Estimated by a model fitted to DFT

Within estimated r2SCAN+rVV10, C40 NbGe₂(0001)/rhombohedral Bi₂GeTe₄(0001) (remark: this method failed a lab check: work of separation) is found to have a work of interfacial separation of 0.96 J/m^2.
orthorhombic ZrSi(001)/hcp Os(10-11) was studied in estimated r2SCAN+rVV10, where its work of interfacial separation equals 4.98 J/m^2.
orthorhombic PtSi(011)/orthorhombic antiperovskite Ca₃AsN(110) was studied in estimated r2SCAN+rVV10 (remark: this method failed a lab check: work of separation), where its work of interfacial separation equals 1.49 J/m^2.
Within estimated r2SCAN+rVV10, L12 ScRh₃(100)/cubic RuS₂(100) (remark: this method failed a lab check: work of separation) is found to have a work of interfacial separation of 3.09 J/m^2.
Within estimated r2SCAN+rVV10, AlB2-type ThNi₂(10-11)/cubic TaC(100) is found to have a work of interfacial separation of 2.51 J/m^2.
Within estimated r2SCAN+rVV10, tetragonal MnIr(101)/tetragonal NbPd₃(001) is found to have a work of interfacial separation of 4.52 J/m^2.
Within estimated r2SCAN+rVV10, tetragonal ZrS(001)/cubic LaZn(110) is found to have a work of interfacial separation of 1.3 J/m^2.
Within estimated r2SCAN+rVV10, orthorhombic Zr₃AlN(010)/orthorhombic Ca₂SnO₄(010) (remark: this method failed a lab check: work of separation) is found to have a work of interfacial separation of 4.5 J/m^2.
orthorhombic BaPd(010)/orthorhombic FeB(001) was studied in estimated r2SCAN+rVV10, where its work of interfacial separation equals 1.31 J/m^2.
Within estimated r2SCAN+rVV10, tetragonal TiAl(101)/hexagonal K₃As(0001) (remark: this method failed a lab check: work of separation) is found to have a work of interfacial separation of 0.81 J/m^2.
Within estimated r2SCAN+rVV10, fcc Pt(100)/orthorhombic Sb₂S₃(100) (remark: this method failed a lab check: work of separation) is found to have a work of interfacial separation of 1.96 J/m^2.
Fm-3m YP(100) on P63/mmc C(0001) was studied in estimated r2SCAN+rVV10, where its work of interfacial separation equals 0.38 J/m^2.
body-centered tetragonal In(110)/tetragonal AgTaF₆(001) was studied in estimated r2SCAN+rVV10 (remark: this method failed a lab check: work of separation), where its work of interfacial separation equals 0.75 J/m^2.
hexagonal ScB₂(0001)/wurtz-stannite Cu₂HgSiSe₄(110) was studied in estimated r2SCAN+rVV10 (remark: this method failed a lab check: work of separation), where its work of interfacial separation equals 2.51 J/m^2.
Within estimated r2SCAN+rVV10, hexagonal NbB₂(10-11)/hexagonal ScB₂(10-11) is found to have a work of interfacial separation of 5.62 J/m^2.
Within estimated r2SCAN+rVV10, hexagonal La(0001)/rhombohedral RbNdO₂(0001) (remark: this method failed a lab check: work of separation) is found to have a work of interfacial separation of 0.35 J/m^2.
Within estimated r2SCAN+rVV10, the scheelite-type PbWO₄(001)/K(110) interface (remark: this method failed a lab check: a work of adhesion's change between two substrates) is found to have a work of separation (WoS) of 0.85 J/m^2.
cubic Ti₂C(100)/tetragonal AlInAs₂(001) [zincblende (100)] was studied in estimated r2SCAN+rVV10 (remark: this method failed a lab check: work of separation), where its work of interfacial separation equals 2.21 J/m^2.
fcc Pb(100)/orthorhombic CoB(210) was studied in estimated r2SCAN+rVV10, where its work of interfacial separation equals 1.81 J/m^2.
Within estimated r2SCAN+rVV10, orthorhombic SrSn(010)/cubic LaPb₃(110) is found to have a work of interfacial separation of 1.06 J/m^2.
cubic LaZn(110)/orthorhombic Hf₃AlN(021) was studied in estimated r2SCAN+rVV10, where its work of interfacial separation equals 2.54 J/m^2.
orthorhombic RuAs₂(001)/tetragonal Sr₂TiO₄(110) was studied in estimated r2SCAN+rVV10, where its work of interfacial separation equals 1 J/m^2.
Within estimated r2SCAN+rVV10, hexagonal Nb₂GaC(0001)/rhombohedral BiFeO₃(11-20) (remark: this method failed a lab check: work of separation) is found to have a work of interfacial separation of 3.8 J/m^2.
Within estimated r2SCAN+rVV10, the scheelite-type SrMoO₄(001)/V(110) interface (remark: this method failed a lab check: a work of adhesion's change between two substrates) is found to have a work of separation (WoS) of 2.7 J/m^2.